# Approximate values from a learned model (not simulated directly)

GdCuO3 (space group Ama2), at 300 K by ML-r2SCAN → isochoric heat capacity Cv 2.61 MJ/(m³ K)
CaMn2O5 (space group Pmmn, #59), at 300 K by ML-r2SCAN+U → isochoric heat capacity Cv 2.55 MJ/(m³ K)
indium aluminum sulfide InAl4S7 (space group Pmn21, #31), at 300 K by ML-r2SCAN → isochoric heat capacity Cv 1.44 MJ/(m³ K)
calcium zinc sulfide Ca2ZnS3 (space group P-3m1, #164), at 300 K by ML-r2SCAN → isochoric heat capacity Cv 1.83 MJ/(m³ K)
ordered Sr3Sb0.5P1.5 (space group P21/m, #11), at 300 K by ML-r2SCAN+rVV10 → isochoric heat capacity Cv 1.18 MJ/(m³ K)
calcium indium chloride Ca5In2Cl6 (space group Pbam, #55), at 300 K by ML-r2SCAN → isochoric heat capacity Cv 1.41 MJ/(m³ K)
SnRb2Te3O12 (space group I222, #23), at 300 K by ML-r2SCAN+U → isochoric heat capacity Cv 2.11 MJ/(m³ K)
Mn2CaGe2S6O2 (space group I41/a, #88), at 300 K by ML-r2SCAN+U → isochoric heat capacity Cv 1.80 MJ/(m³ K)
SrLa2Te4 (space group I-42d), at 300 K by ML-r2SCAN+rVV10 → isochoric heat capacity Cv 1.23 MJ/(m³ K)
ruthenium indium phosphide RuIn31P32 (space group Cmm2, #35), at 300 K by ML-r2SCAN+rVV10 → isochoric heat capacity Cv 1.49 MJ/(m³ K)
Gd4AsS3Cl3 (space group P63mc, #186), at 300 K by ML-r2SCAN → isochoric heat capacity Cv 1.47 MJ/(m³ K)
CdH2 (space group P42/mnm), at 300 K by ML-r2SCAN → isochoric heat capacity Cv 1.83 MJ/(m³ K)
magnesium germanide (space group Fm-3m, #225), at 300 K by ML-r2SCAN → isochoric heat capacity Cv 1.77 MJ/(m³ K)
cesium gold oxide Cs5Au3O2 (space group Pbam, #55), at 300 K by ML-r2SCAN+rVV10 → isochoric heat capacity Cv 1.21 MJ/(m³ K)
Mo2NiPNO12 (space group C2, #5), at 300 K by ML-r2SCAN → isochoric heat capacity Cv 2.02 MJ/(m³ K)
EuF3 (space group Cmcm), at 300 K by ML-r2SCAN+rVV10 → isochoric heat capacity Cv 2.85 MJ/(m³ K)
BiCa4SbTe (space group I212121, #24), at 300 K by ML-r2SCAN → isochoric heat capacity Cv 1.25 MJ/(m³ K)
NdDy2BiO6 (space group R3m), at 300 K by ML-r2SCAN → isochoric heat capacity Cv 2.26 MJ/(m³ K)
Rb5Cl3O2 (space group Pbam), at 300 K by ML-r2SCAN+rVV10 → isochoric heat capacity Cv 1.37 MJ/(m³ K)
AlMn8K8B7S32 (space group Pnma, #62), at 300 K by ML-r2SCAN+rVV10 → isochoric heat capacity Cv 1.61 MJ/(m³ K)
Li2PbSiS4 (space group I-42m), at 300 K by ML-r2SCAN → isochoric heat capacity Cv 1.76 MJ/(m³ K)
ordered Ti0.25Zr0.75O2 (space group P-1, #2), at 300 K by ML-r2SCAN → isochoric heat capacity Cv 2.72 MJ/(m³ K)
Sr6SbN3 (space group P21/m, #11), at 300 K by ML-r2SCAN+rVV10 → isochoric heat capacity Cv 1.44 MJ/(m³ K)
rubidium nickel arsenide Rb2NiAs2 (space group P-1, #2), at 300 K by ML-r2SCAN → isochoric heat capacity Cv 1.39 MJ/(m³ K)
lutetium tantalate (space group Pnc2, #30), at 300 K by ML-r2SCAN → isochoric heat capacity Cv 2.60 MJ/(m³ K)
calcium silver rhodium oxide Ca2AgRh3O8 (space group R3m, #160), at 300 K by ML-r2SCAN → isochoric heat capacity Cv 2.48 MJ/(m³ K)
Ca3Se2S (space group Cc, #9), at 300 K by ML-r2SCAN → isochoric heat capacity Cv 1.26 MJ/(m³ K)
Ce15Si2Ge3O40 (space group Amm2), at 300 K by ML-r2SCAN → isochoric heat capacity Cv 2.44 MJ/(m³ K)
cadmium lutetium telluride CdLu2Te4 (space group Pnma, #62), at 300 K by ML-r2SCAN+rVV10 → isochoric heat capacity Cv 1.22 MJ/(m³ K)
Zn3Se2O (space group Cc, #9), at 300 K by ML-r2SCAN → isochoric heat capacity Cv 2.03 MJ/(m³ K)
SbSeBr3 (space group C2/m, #12), at 300 K by ML-r2SCAN+rVV10 → isochoric heat capacity Cv 1.25 MJ/(m³ K)
PbAlSr11Ba3C6O24 (space group R-3m, #166), at 300 K by ML-r2SCAN → isochoric heat capacity Cv 2.04 MJ/(m³ K)